Machine-learning estimates, not calculations

Immm V3B4(110) on Pnma BaH2(001)
functional: estimated r2SCAN+rVV10
remark: this method failed a lab check: work of separation
ideal work of separation (W_sep): 1.94 J/m²

cubic LaNi2(111)/cubic PdCu3(100) junction
functional: estimated r2SCAN+rVV10
ideal work of separation (W_sep): 2.91 J/m²

orthorhombic Ca3SiO(100)/cubic K2PdCl6(110) junction
functional: estimated r2SCAN+rVV10
ideal work of separation (W_sep): 2.07 J/m²

orthorhombic MgTe2O5(001)/cubic AlSb(110) junction
functional: estimated r2SCAN+rVV10
ideal work of separation (W_sep): 0.64 J/m²

orthorhombic Cu3Ge(001)/cubic YbIn(100) junction
functional: estimated r2SCAN+rVV10
ideal work of separation (W_sep): 2.25 J/m²

orthorhombic CuSe2(010)/orthorhombic Ca2Ge(001) junction
functional: estimated r2SCAN+rVV10
remark: this method failed a lab check: work of separation
ideal work of separation (W_sep): 1.9 J/m²

cubic ZrN(100)/tetragonal TaAs(103) junction
functional: estimated r2SCAN+rVV10
ideal work of separation (W_sep): 1.72 J/m²

trigonal IrGe4(0001)/hexagonal Dy(0001) junction
functional: estimated r2SCAN+rVV10
ideal work of separation (W_sep): 3.48 J/m²

Fm-3m MgO(100) on I-42m Cu2CdSnTe4(001)
functional: estimated r2SCAN+rVV10
ideal work of separation (W_sep): 0.39 J/m²

cubic Ir2P(110)/tetragonal BaO2(001) junction
functional: estimated r2SCAN+rVV10
remark: this method failed a lab check: work of separation
ideal work of separation (W_sep): 1.48 J/m²

cubic LaSn3(110)/cubic SrPd2(111) junction
functional: estimated r2SCAN+rVV10
ideal work of separation (W_sep): 2.06 J/m²

orthorhombic LaRh(010)/tetragonal Pt2Si(100) junction
functional: estimated r2SCAN+rVV10
ideal work of separation (W_sep): 2.65 J/m²

Fm-3m RbH(110) on Pnnm CaCl2(110)
functional: estimated r2SCAN+rVV10
ideal work of separation (W_sep): 0.55 J/m²

monoclinic Pd5B2(100)/cubic Al(110) junction
functional: estimated r2SCAN+rVV10
ideal work of separation (W_sep): 3.88 J/m²

trigonal IrGe4(0001)/monoclinic TaSe3(10-1) junction
functional: estimated r2SCAN+rVV10
ideal work of separation (W_sep): 0.45 J/m²

tetragonal Ta2Ni(110)/tetragonal TlInTe2(100) junction
functional: estimated r2SCAN+rVV10
remark: this method failed a lab check: work of separation
ideal work of separation (W_sep): 2.14 J/m²

F-43m CdS(100) on P63/mmc LaSeF(10-10)
functional: estimated r2SCAN+rVV10
ideal work of separation (W_sep): 0.8 J/m²

P213 RhSi(110) on Cmcm Pd3S(110)
functional: estimated r2SCAN+rVV10
ideal work of separation (W_sep): 3.34 J/m²

Fm-3m ScN(100) on F-43m CdS(110)
functional: estimated r2SCAN+rVV10
ideal work of separation (W_sep): 0.54 J/m²

W(110) (Pm-3n)/cubic PaIr3(110) junction
functional: estimated r2SCAN+rVV10
ideal work of separation (W_sep): 5.8 J/m²

hexagonal Nd(0001)/cubic La(100) junction
functional: estimated r2SCAN+rVV10
ideal work of separation (W_sep): 1.7 J/m²

P42/n Nb3Si(100) on R-3 Mo3Te4(10-11)
functional: estimated r2SCAN+rVV10
ideal work of separation (W_sep): 2.09 J/m²

orthorhombic Rb2S3(110)/cubic ZnS(111)B junction
functional: estimated r2SCAN+rVV10
ideal work of separation (W_sep): 0.68 J/m²

hexagonal ZrNi3(10-10)/orthorhombic TaB(010) junction
functional: estimated r2SCAN+rVV10
ideal work of separation (W_sep): 5.38 J/m²